Approximate values from a learned model for real and hypothetical materials (not simulated directly)

When interstitial H in LiInMo3O8 in P3m1 (in the growth that favours it most) is calculated with ML-r²SCAN with HSE06 band edges (remark: further charges may be stable), the E_form at the VBM (q = 0) is 1.16 eV. We ran ML-r²SCAN shifted to the HSE06 gap on BaNb2O4 in Pbcm, #57 and found that its direct optical absorption coefficient α at λ = 589 nm is 7.0 per μm.